Surrogate-model predictions

Within surrogate r2SCAN+rVV10, a Fm-3m Ir(100)/Fm-3m BaF2(111) stack (remark: this method failed a lab check: work of separation) is found to have a work of separation of 0.65 J/m².
Within surrogate r2SCAN+rVV10, a Fm-3m Cu(111)/Pnma GeSe(100) stack (remark: this method failed a lab check: work of separation) is found to have a work of separation of 1.31 J/m².
Within surrogate r2SCAN+rVV10, an I4/mmm NbPd3(001)/Fm-3m VN(100) stack is found to have a work of separation of 2.84 J/m².
CuZn(110) on YB2(10−11) (aluminium diboride structure) was studied in surrogate r2SCAN+rVV10 (remark: this method has passed no lab check, and failed one on pairs that react), where its work of separation equals 2.59 J/m².
Within surrogate r2SCAN+rVV10, a R3m NiS(11-20)/I4_1/amd Mg2NF(101) stack (remark: this method failed a lab check: work of separation) is found to have a work of separation of 1.17 J/m².
La(001) bonded to HfN(001) was studied in surrogate r2SCAN+rVV10 (remark: this method has passed no lab check, and failed one on pairs that react), where its work of separation equals 1.99 J/m².
F-43m VFeSb(110) on I-42d CuGaSe2(110) was studied in surrogate r2SCAN+rVV10, where its work of separation equals 2.06 J/m².
a Pm-3m LaZn(110)/Cmcm Pd3Te2(010) stack was studied in surrogate r2SCAN+rVV10, where its work of separation equals 2.34 J/m².
an I4_1/amd Zr9S2(001)/Fm-3m TiC(100) stack was studied in surrogate r2SCAN+rVV10, where its work of separation equals 3.18 J/m².
P4/nmm HfSiS(001) on R-3 Mo3Te4(01-12) was studied in surrogate r2SCAN+rVV10, where its work of separation equals 0.28 J/m².
Within surrogate r2SCAN+rVV10, a P4/nmm CuMnAs(001)/I4/mcm Ta2B(001) stack is found to have a work of separation of 4.42 J/m².
Within surrogate r2SCAN+rVV10, an I4/mmm TiAl3(112)/Pm-3m TiRe(110) stack is found to have a work of separation of 4.78 J/m².
a Fm-3m Ag(111)/P4/nmm CaHCl(001) stack was studied in surrogate r2SCAN+rVV10 (remark: this method failed a lab check: work of separation), where its work of separation equals 0.37 J/m².
Within surrogate r2SCAN+rVV10, an I4/mmm HfH2(101)/Pa-3 CuS2(110) stack is found to have a work of separation of 2.8 J/m².
a P4_2/mnm RuO2(101)/P-3m1 Ni2In3(10-10) stack was studied in surrogate r2SCAN+rVV10, where its work of separation equals 1.97 J/m².
Cmmm Nb5B6(010) on Fm-3m YSe(100) was studied in surrogate r2SCAN+rVV10, where its work of separation equals 2.03 J/m².